Rough figures, taken from calculations and perturbed at random

{"compound": "germanium", "system": "vacancy left by a missing Ge atom and the F interstitial side by side", "method": "approximate HSE06", "0/-1 thermodynamic level (from VBM) [eV]": 0.69}
{"compound": "zinc-blende InP", "space_group": "F-43m", "system": "N replacing a P atom paired with an In vacancy", "method": "approximate HSE06", "remark": "N_P–v_In(+3) can rearrange into a lower defect; the host may rearrange around N_P–v_In(+3); N_P–v_In can rearrange into a lower defect; v_In(0) can rearrange into a lower defect; the host may rearrange around v_In(0); v_In can rearrange into a lower defect", "binding energy (positive if they attract) (N_P(0) + v_In(0) + 3 h⁺ → N_P–v_In(+3)) [eV]": 2.25}
{"compound": "bixbyite In2O3", "space_group": "Ia-3", "system": "Si on In's site next to Zn on In's site", "method": "approximate HSE06", "remark": "the host may rearrange around Si_In–Zn_In(+2)", "transition level for +2/+1 relative to the VBM [eV]": -0.17}
{"compound": "alpha-Al2O3", "space_group": "R-3c", "system": "one N atom in place of a host O atom paired with a single O vacancy at nearest-neighbour distance", "method": "approximate HSE06", "complex binding energy for total charge +3 [eV]": 0.46}
{"compound": "3C-SiC", "system": "Al substituting for Si directly beside the C vacancy", "method": "approximate HSE06", "transition level above valence band (+1/0) [eV]": 2.53}
{"compound": "wurtzite GaN", "system": "Mn_Ga substitutional defect with the Zn_Ga substitutional defect as its nearest neighbour", "method": "approximate HSE06", "transition level above valence band (-1/-2) [eV]": 2.13}
{"compound": "cubic GaAs", "system": "complex of substitutional Cu on the Ga site and a single Ga atom replacing As at nearest-neighbour separation", "method": "approximate HSE06", "remark": "Cu_Ga–Ga_As can rearrange into a lower defect", "E_C − ε(0/-1) [eV]": 0.82}
{"compound": "polar orthorhombic HfO2", "system": "F on O's site next to Ti on Hf's site", "method": "approximate HSE06", "transition level above valence band (+1/0) [eV]": 3.71}